O in an hcp Co matrix (T = 600 K)
functional: ML-r2SCAN meta-GGA
free energy of segregation to grain boundaries: -0.89 eV

NiTe₂–ML GeS interface
functional: ML-r2SCAN+rVV10 with HSE06 band edges
remark: this method failed a lab check
electron barrier: 1.35 eV

tetragonal Sr₂Sc₂Bi₂As (I4/mmm, tetragonal)
functional: ML-r2SCAN+rVV10
formation energy: -1.11 eV/atom

B3 BeTe, substitutional Li on the Be site
functional: ML-DD-RSH-CAM
remark: further charges may be stable
transition level above valence band (0/-1): 0.13 eV

orthorhombic BaTaNi₂Mn₂ (Pmma, orthorhombic)
functional: ML-r2SCAN meta-GGA
resistivity at 300 K: 87 μΩ cm

tetragonal Ca₇Mg (I4/mmm, tetragonal)
functional: ML-r2SCAN meta-GGA
bulk modulus: 18.8 GPa

RbZnBrCl2 (P21/m), (100) surface
functional: ML-r2SCAN+rVV10
surface energy: 0.20 J/m2

MnPt(001) (P4/mmm)/InGaN₂(100) (Pmc2₁) [wurtzite (11-20)]
functional: ML-r2SCAN+rVV10 with HSE06 band edges
remark: this method failed a lab check
electron barrier: -0.05 eV

Ga₁₀As₃Sb₁₅Te₂₃Se₄₉ glass
functional: ML-r2SCAN+D3
remark: a learned potential made the glass
estimated gap without tail states: 1.14 eV

orthorhombic Ti₅V₁₀Cu₄Ir₃Ru₈ (P222₁, orthorhombic)
functional: ML-r2SCAN meta-GGA
estimated band gap: 0.00 eV

orthorhombic Mn₅GeO₁₂ (Cmmm, orthorhombic)
functional: ML-r2SCAN+U
estimated band gap: 0.74 eV

(101̄0)-oriented hexagonal MnFe₃Ge₂ surface (P6₃/mmc, hexagonal)
functional: ML-r2SCAN meta-GGA
work function: 4.64 eV

Si₀.₇₁Y₀.₂₁Al₀.₀₈O₁.₃₉₆N₀.₃₀₆ glass
functional: ML-r2SCAN with HSE06's shift
remark: a learned potential made the glass; this method failed a lab check
estimated Tauc gap: 5.44 eV

tetragonal Ba₂HI₂F (P4̄m2, tetragonal)
functional: ML-r2SCAN+rVV10
formation energy: -2.37 eV/atom

interface of InP₁₋ₓSbₓ (x = 0.5) with AlₓGa₁₋ₓSb (x = 0.25) (substrate: AlSb(001))
functional: ML-HSE06+SOC
remark: this method failed a lab check
electron barrier from the first layer into the second: 0.54 eV

monoclinic PdCZn₄ (P2/m, monoclinic)
functional: ML-r2SCAN+rVV10
plasma frequency: 5.49 eV